Machine-learning estimates, not calculations

ML-estimated r2SCAN+rVV10 run on Ta3Al2C(110)/B(11-20) (remark: this method failed a lab check: work of separation) finished: work of interfacial separation = 4.08 J/m2
ML-estimated r2SCAN+rVV10 run on PrPt2(110)/SrMoO4(001) (remark: this method failed a lab check: work of separation) finished: work of interfacial separation = 1.3 J/m2
ML-estimated r2SCAN+rVV10 run on TiSi(001)–Ti(0001) interface (remark: this method has passed no lab check, and failed one on pairs that react) finished: work of separation (WoS) = 4.24 J/m2
ML-estimated r2SCAN+rVV10 run on F-43m BN(110) on Pm-3m LaAlO3(110) finished: work of interfacial separation = 2.07 J/m2
ML-estimated r2SCAN+rVV10 run on CdTe(110)/BaAgSb(10-12) finished: work of interfacial separation = 0.87 J/m2
ML-estimated r2SCAN+rVV10 run on Pd(001) on YF3(010) (β-YF3 structure) (remark: this method failed a lab check: a work of adhesion's change between two substrates) finished: work of separation (WoS) = 0.51 J/m2
ML-estimated r2SCAN+rVV10 run on P21/m MoTe2(001) on P4/mbm RbAlF4(100) (remark: this method failed a lab check: work of separation) finished: work of interfacial separation = 0.22 J/m2
ML-estimated r2SCAN+rVV10 run on Ag(100)/NiS(10-11) finished: work of interfacial separation = 1.49 J/m2
ML-estimated r2SCAN+rVV10 run on AlSb(111)A/zinc-blende BN(111)B finished: work of interfacial separation = 1.71 J/m2
ML-estimated r2SCAN+rVV10 run on SrTiO3(110)/ScAlN2(010) [wurtzite (10-10)] finished: work of interfacial separation = 1.66 J/m2
ML-estimated r2SCAN+rVV10 run on TaB2(0001)/Ho(10-10) finished: work of interfacial separation = 4.46 J/m2
ML-estimated r2SCAN+rVV10 run on Bi3Se4(0001)/Ti2InN(0001) finished: work of interfacial separation = 3.62 J/m2
ML-estimated r2SCAN+rVV10 run on Ni3P(110)/Na3OCl(100) (remark: this method failed a lab check: work of separation) finished: work of interfacial separation = 1.14 J/m2
ML-estimated r2SCAN+rVV10 run on ZrPtGe(101)/TaN(10-10) [P-62m] finished: work of interfacial separation = 3.42 J/m2
ML-estimated r2SCAN+rVV10 run on Pm-3m NdHg(110) on Pm-3m PrMg(100) finished: work of interfacial separation = 1.99 J/m2
ML-estimated r2SCAN+rVV10 run on YAg(110)/Lu2O3(110) (remark: this method failed a lab check: work of separation) finished: work of interfacial separation = 2.27 J/m2